Formula; Theory; Remark; Result
interface of AlAs with Al0.3125In0.6875P on GaP(001); ML-HSE06 + spin-orbit coupling; this method failed a lab check; hole barrier from AlAs into In0.6875Al0.3125P 0.0 eV
interface of Al0.3125Ga0.6875As0.875P0.125 with Ga0.9375Al0.0625As on GaAs(001); ML-HSE06 + spin-orbit coupling; this method failed a lab check; hole barrier from Al0.3125Ga0.6875As0.875P0.125 into Al0.0625Ga0.9375As -0.2 eV
interface of GaSb with Al0.9375In0.0625As on In0.96Ga0.04P(001); ML-HSE06 + spin-orbit coupling; this method failed a lab check; hole barrier from GaSb into In0.0625Al0.9375As 1.3 eV
interface of AlSb with In0.3125Al0.3125Ga0.375As on GaAs(001); ML-HSE06 + spin-orbit coupling; this method failed a lab check; hole barrier from AlSb into In0.3125Al0.3125Ga0.375As 0.8 eV